Compound  Space group  System  Method  Result
Ga26LaAs27  F-43m  (111)-oriented surface  an ML model of the study of adsorption in HSE06 (starting from r2SCAN+rVV10's structures)  E_ads(S) from HSE06 -0.37 eV
ZnCuZrMg  F-43m  (221)-oriented surface  an ML model of the study of adsorption in HSE06+D4 (starting from r2SCAN's structures)  HSE06-D4 Ead of Cl -2.67 eV
NbN2  C2/m  (110)-oriented surface  an ML model of the study of adsorption in HSE06 (starting from r2SCAN's structures)  E_ads(S) from HSE06 -0.29 eV
Ti4MgC3N2  P3m1  (01-13)-oriented surface  ML-RPBE  DFT (RPBE) adsorption energy for H* -0.70 eV
Pd5Ni3Te  C2/m  (001)-oriented surface  ML-RPBE  DFT (RPBE) adsorption energy for H* -0.20 eV
Bi3AlPd12  P4/mmm  (112)-oriented surface  ML-RPBE  DFT-RPBE OH adsorption energy -0.13 eV
Cu5Ni4Mg9Sb9  I-4m2  (101)-oriented surface  an ML model of the study of adsorption in HSE06+D4 (starting from r2SCAN's structures)  adsorption energy E_ads of OH calculated using HSE06 with the D4 dispersion correction -1.32 eV
Pt2MnTi  P4/mmm  (101)-oriented surface  ML-r2SCAN meta-GGA  E_ads of CO (r2SCAN) -1.71 eV
ordered WAl0.5Ga1.5  P4mm  (001)-oriented surface  ML-RPBE  DFT (RPBE) adsorption energy for N* -0.48 eV
Ga2In3Ti10Ge2P3  P2/m  (001)-oriented surface  ML-r2SCAN meta-GGA  E_ads of CO (r2SCAN) -0.93 eV
Al3CoAsIr2Rh2  Pmm2  (132) surface  an ML model of the study of adsorption in HSE06+D4 (starting from r2SCAN's structures)  HSE06-D4 Ead of H -0.92 eV
Cr  Im-3m  (110) surface  ML-RPBE  DFT (RPBE) adsorption energy for H* -0.71 eV
MnCuNdTe3  Cmcm  (150)-oriented surface  ML-r2SCAN meta-GGA  Ead of H using r²SCAN 0.65 eV
AlTa4N3  P63/mmc  (10-10)-oriented surface  ML-RPBE  DFT (RPBE) adsorption energy for H* -0.47 eV
NiPd2Y  Fm-3m  (110)-oriented surface  ML-BEEF-vdW, on RPBE's structures  E_ads(O) from BEEF-vdW -0.98 eV
Pb2Rh3S2  R-3m  (10-11)-oriented surface  an ML model of the study of adsorption in HSE06 (starting from r2SCAN's structures)  ΔE_ads(CO) at the HSE06 level -1.91 eV